# Surrogate-model predictions for possibly hypothetical materials (not first-principles results)

ML-r2SCAN meta-GGA run on Cu4GaCa2 [I4/mmm], Ca and Cu on each other's sites, charge: 0 finished: formation energy of a pair of neighbouring anti-site defects = 2.08 eV
ML-r2SCAN+rVV10 run on Al2SiTe [I-42d], neutral Al vacancy, Al-rich finished: formation energy = 2.61 eV